Estimates for ideal, clean interfaces

ML-estimated r²SCAN+rVV10 run on cubic LuRh2(111)/hexagonal LiO(0001) interface (remark: this method failed a lab check: work of separation) finished: W_sep = 4.66 J/m2
ML-estimated r²SCAN+rVV10 run on P6/mmm VB2(10-12) on P42/nmc HfO2(100) (remark: this method failed a lab check: work of separation) finished: W_sep = 2.1 J/m2
ML-estimated r²SCAN+rVV10 run on Cmcm ZrSi(001) on Pbcn Mo2C(010) finished: W_sep = 4.1 J/m2
ML-estimated r²SCAN+rVV10 run on Cmcm Pd3Te2(010) on Pm-3m PrHg(110) finished: W_sep = 2.23 J/m2
ML-estimated r²SCAN+rVV10 run on tetragonal TaRu(101)/hexagonal Pt2Ge(10-11) interface finished: W_sep = 4.1 J/m2
ML-estimated r²SCAN+rVV10 run on tetragonal SrGa4(103)/tetragonal MgGeAs2(110) interface (remark: this method failed a lab check: work of separation) finished: W_sep = 1 J/m2
ML-estimated r²SCAN+rVV10 run on tetragonal YSi2(001)/tetragonal ThOTe(001) interface (remark: this method failed a lab check: work of separation) finished: W_sep = 0.66 J/m2
ML-estimated r²SCAN+rVV10 run on TaN-terminated TaN(0001) (ε-TaN type) covered by Pd(001) (remark: this method has passed no lab check, and failed one on pairs that react) finished: W_sep = 2.65 J/m2
ML-estimated r²SCAN+rVV10 run on hexagonal Zr(0001)/rhombohedral RbSmO2(0001) interface (remark: this method failed a lab check: work of separation) finished: W_sep = 0.38 J/m2
ML-estimated r²SCAN+rVV10 run on Fm-3m ScB12(110) on Fm-3m Ag(110) finished: W_sep = 2.46 J/m2
ML-estimated r²SCAN+rVV10 run on orthorhombic LaLuO3(100)/cubic InP(110) interface finished: W_sep = 1.38 J/m2
ML-estimated r²SCAN+rVV10 run on cubic LaCd(100)/rhombohedral Al4C3(0001) interface (remark: this method failed a lab check: work of separation) finished: W_sep = 1.41 J/m2
ML-estimated r²SCAN+rVV10 run on calcite-structured MgCO3(10−14) covered by Al3Sc(111) (remark: this method failed a lab check: a work of adhesion's change between two substrates) finished: W_sep = 0.5 J/m2
ML-estimated r²SCAN+rVV10 run on P-62m Pt2Ge(10-11) on Fm-3m RbBr(100) (remark: this method failed a lab check: work of separation) finished: W_sep = 0.43 J/m2
ML-estimated r²SCAN+rVV10 run on Zr-terminated orthorhombic perovskite-structured CaZrO3(010) covered by Os(0001) (remark: this method failed a lab check: a work of adhesion's change between two substrates) finished: W_sep = 1.76 J/m2
ML-estimated r²SCAN+rVV10 run on monoclinic MoTe2(001)/orthorhombic CsS(011) interface (remark: this method failed a lab check: work of separation) finished: W_sep = 0.28 J/m2
ML-estimated r²SCAN+rVV10 run on tetragonal Ta2Ni(211)/cubic ScPtSb(110) interface (remark: this method failed a lab check: work of separation) finished: W_sep = 3.07 J/m2
ML-estimated r²SCAN+rVV10 run on orthorhombic BiTi8O7(010)/cubic HoRh(110) interface finished: W_sep = 2.15 J/m2
ML-estimated r²SCAN+rVV10 run on Fm-3m NdSb(100) on I4/mmm K2MgH4(001) (remark: this method failed a lab check: work of separation) finished: W_sep = 0.31 J/m2
ML-estimated r²SCAN+rVV10 run on Pmmn Cu3Al(001) on Fm-3m YSe(100) finished: W_sep = 1.91 J/m2
ML-estimated r²SCAN+rVV10 run on cubic Li(110)/tetragonal CsN3(101) interface (remark: this method failed a lab check: work of separation) finished: W_sep = 0.51 J/m2
ML-estimated r²SCAN+rVV10 run on P63/mmc Ho(0001) on P6222 TaGe2(0001) finished: W_sep = 3.22 J/m2
ML-estimated r²SCAN+rVV10 run on orthorhombic Bi2Al4O9(010)/tetragonal SnO2(100) interface finished: W_sep = 0.56 J/m2
ML-estimated r²SCAN+rVV10 run on cubic AlAs(110)/cubic CsCl(110) interface finished: W_sep = 0.39 J/m2